| Compound | Functional | Remark | Electron barrier from the first layer into the second [eV] |
|---|---|---|---|
| Al$_{0.0625}$Ga$_{0.9375}$As–AlAs$_{0.1875}$P$_{0.8125}$ heterointerface grown on InP(001) | ML-HSE06 + SOC | this method failed a lab check | 0.02 |
| In$_{0.5625}$Al$_{0.3125}$Ga$_{0.125}$P–In$_{0.125}$Ga$_{0.875}$As$_{0.9375}$P$_{0.0625}$ heterointerface grown on InP(001) | ML-HSE06 + SOC | this method failed a lab check | -0.58 |